Within ML-r2SCAN with HSE06 band edges, a tin monovacancy (VSn) in Cu2CdSnSe2S2 (C2, No. 5) (in the growth that favours it most) (remark: further charges may be stable) is found to have a formation energy ΔE_f with the Fermi level at the center of the bandgap of 3.10 eV.
Within ML-r2SCAN with HSE06 band edges, chlorine replacing sulfur (Cl(S)) in CsAg2VSe2S2 (P2, No. 3) (in the growth that favours it most) (remark: further charges may be stable) is found to have a formation energy ΔE_f with the Fermi level at the center of the bandgap of 1.10 eV.
A sulfur monovacancy (VS) in AlGeS (R-3m, No. 166) (in the growth that favours it most) was studied in ML-r2SCAN+rVV10 with HSE06 band edges (remark: further charges may be stable), where its formation energy ΔE_f with the Fermi level at the center of the bandgap equals 1.93 eV.
Within an ML model of the study of a defect (r2SCAN, against HSE06's band edges), interstitial magnesium (Mg(i)) in LiCrHfSe4 (P2/m, No. 10) (remark: further charges may be stable) is found to have a defect formation energy E_f (E_F at midgap, most favorable chemical potentials) of 0.22 eV.